Estimates for ideal, clean interfaces

According to ML-estimated r²SCAN+rVV10, the cubic LaPd₃(100)/cubic TiPtGe(100) interface (remark: this method failed a lab check: work of separation) has an interfacial work of separation of 3.1 J m⁻².